Task: estimate the ML-r2SCAN+rVV10 result for glassy HfLuSiOxNy (Hf:Lu:Si = 50:43:7, O:N = 50:50) (remark: a learned potential made the glass).
Answer: tensile modulus 142 GPa

Q: What does ML-DFT-r2SCAN give for Sc2B6MoIr6C3 in P4/mmm, #123?
A: The estimated VBM–CBM gap is 0.00 eV.

Task: estimate the ML-DFT-r2SCAN result for the (10-10) surface of Co2Hf2NbN5 in P-3m1.
Answer: surface energy γ 1.72 J m⁻²

Q: What does an ML model of a dielectric-dependent hybrid + spin-orbit coupling give for β-Al1.5In0.5O3/β-Ga2O3 on β-In0.25Ga1.75O3(010) (remark: this method failed a lab check)?
A: The conduction-band offset (β-Ga2O3 minus β-Al1.5In0.5O3) is -0.85 eV.